Neural-network predictions.

We ran ML-r2SCAN on the (010) surface of GdHf6TaO16 [P1] (from the bulk band edges) and found that its E_vac − E_VBM is 7.33 eV.

When the monoclinic Ba2VMoO6 (010) surface [P21/c] (from the bulk band edges) is calculated with ML-HSE06, the E_vac − E_VBM is 4.45 eV.

We ran ML-HSE06 on the tetragonal CaPdF4 (101) surface [I4/mcm] (from the bulk band edges) and found that its E_vac − E_VBM is 7.48 eV.

When the (11-20) surface of Bi2Si3O9 [P63/m] (from the bulk band edges) is calculated with ML-r2SCAN, the E_vac − E_VBM is 7.00 eV.

When the orthorhombic La2Ca2O5 (110) surface [Pbam] (from the bulk band edges) is calculated with ML-r2SCAN, the E_vac − E_VBM is 3.99 eV.

We ran ML-r2SCAN on the tetragonal Ba3Sn2O7 (100) surface [I4/mmm] (from the bulk band edges) and found that its E_vac − E_VBM is 4.80 eV.

We ran ML-HSE06 on the orthorhombic LiLuCdTe3 (010) surface [Cmcm] (from the bulk band edges) and found that its E_vac − E_VBM is 4.75 eV.

We ran ML-r2SCAN on the (11-20) surface of Rb8H3Cl4F [R-3m] (from the bulk band edges) and found that its E_vac − E_VBM is 4.16 eV.

We ran ML-HSE06 on the monoclinic Al4PoO8 (010) surface [C2/m] (from the bulk band edges) and found that its E_vac − E_VBM is 6.67 eV.

When the orthorhombic CsLiHgS2 (010) surface [Cmme] (from the bulk band edges) is calculated with ML-r2SCAN+rVV10, the E_vac − E_VBM is 3.51 eV.

When the rhombohedral ordered LiTa0.25Nb0.75O3 (02-21) surface [R3] (from the bulk band edges) is calculated with ML-HSE06, the E_vac − E_VBM is 8.82 eV.

When the trigonal HfP2O6F2 (0001) surface [P-3m1] (from the bulk band edges) is calculated with ML-HSE06, the E_vac − E_VBM is 9.04 eV.

We ran ML-r2SCAN+rVV10 on the (100) surface of Mg5SSe4 [I-4m2] (from the bulk band edges) and found that its E_vac − E_VBM is 6.35 eV.

We ran ML-HSE06 on the (01-18) surface of AgSbO2 [R-3m] (from the bulk band edges) and found that its E_vac − E_VBM is 4.93 eV.

We ran ML-HSE06 on the rhombohedral BaGa2S(BS3)2 (0001) surface [R32] (from the bulk band edges) and found that its E_vac − E_VBM is 5.14 eV.

When the monoclinic CaYNiTaO6 (10-1) surface [P21] (from the bulk band edges) is calculated with ML-r2SCAN+U, the E_vac − E_VBM is 6.34 eV.

When the (10-110) surface of CdMn3I8 [R-3m] (from the bulk band edges) is calculated with ML-r2SCAN+U+rVV10, the E_vac − E_VBM is 6.30 eV.

When a (10-1) slab of monoclinic KV3O8 (potassium trivanadate) [P21/m] (from the bulk band edges) is calculated with ML-r2SCAN, the E_vac − E_VBM is 7.62 eV.

When the monoclinic Rb5K4Pt2C4I5 (001) surface [C2/m] (from the bulk band edges) is calculated with ML-r2SCAN+rVV10, the E_vac − E_VBM is 2.82 eV.

We ran ML-r2SCAN on the (100) surface of La2CuAcSe5 [Ima2] (from the bulk band edges) and found that its E_vac − E_VBM is 4.85 eV.

When the (011) surface of Ba3GeO [Imma] (from the bulk band edges) is calculated with ML-r2SCAN, the E_vac − E_VBM is 2.37 eV.

We ran ML-r2SCAN on the monoclinic Ca2N2Se (201) surface [C2/c] (from the bulk band edges) and found that its E_vac − E_VBM is 3.32 eV.

When the melilite-type Y2Be2GeO7 (101) surface (from the bulk band edges) is calculated with ML-HSE06, the E_vac − E_VBM is 7.73 eV.

We ran ML-r2SCAN+rVV10 on the monoclinic LaAl2S4Cl (10-1) surface [C2/m] (from the bulk band edges) and found that its E_vac − E_VBM is 6.84 eV.